Estimates, from a fitted model

# ML-estimated energy gap [electron-volts]; ML-estimated highest optical mode frequency [cm⁻¹]; ML-estimated Debye temperature [K]
Cs$_{2}$SnI$_{4.76}$Cl$_{1.24}$ | 1.6 219 100
CFO$_{3}$PbRb | 4.3 1370 230
Ag$_{2}$Se$_{4}$SnSr | 1.2 236 160
BiCeNSe$_{2}$ | 0.55 438 210
As$_{4}$EuGe$_{2}$Zn | 1.1 279 250
F$_{3}$S$_{3}$Sr$_{3}$Y | 3.4 374 350
F$_{2}$Se | 3.6 594 180
Cs2Na0.92Li0.08TmCl6 | 7.2 286 190
Ag1.9Cu0.1SrGeS4 | 1.9 406 220
Al$_{2}$BaCd$_{2}$S$_{5}$Se | 3.3 484 240
Al$_{3}$Cs$_{3}$N$_{4}$ | 2.8 783 310
Sn$_{3}$P$_{0.5}$As$_{0.5}$O$_{5}$F (P2$_{1}$/c) | 3.0 1001 230
La3SnO7 | 4.5 688 420
K$_{0.05}$GaCu$_{0.95}$Te$_{2}$ | 1.3 214 220
KS$_{5}$SiTa | 2.0 613 230
I3LiRb | 3.2 218 110
EuLiPS$_{3}$ | 1.9 498 270
Rb3DySi2O7 | 5.6 993 360
AuGaSTe | 1.6 355 180
Bi$_{2}$Te$_{1.42}$Se$_{1.58}$ | 0.24 158 170
SbSc$_{3}$SnTe$_{7}$ | 0.36 231 200
Ba$_{1.92}$Mg$_{0.08}$MnS$_{3}$ | 2.5 328 260
AgBaS$_{3}$Y | 2.6 283 260
Hf2N2Se | 2.7 614 380
MgNa$_{2}$Se$_{6}$Sn$_{2}$ | 2.2 307 170
Cs$_{2}$O$_{14}$Sr$_{3}$V$_{4}$ | 3.0 954 290
PrPtTaO6 (P-31c) | 2.3 754 350
LuCrTe$_{0.06}$O$_{2.94}$ | 2.8 707 490
Bi$_{4}$Cl$_{3}$Fe$_{3}$O$_{9}$ | 1.9 657 250
Cs$_{0.99}$Rb$_{0.01}$CuBr$_{3}$ | 1.7 217 130
Tm0.3Yb0.7Te | 1.1 143 190
K2Ag3Sb3Se7 | 1.6 223 150